Neural-network predictions for real and hypothetical materials:

Al₅Te (aluminum telluride) (space group Cmmm, no. 65)
functional: ML-DFT (r2SCAN)
imaginary part of the dielectric constant due to interband transitions at 1.5 eV: 46.2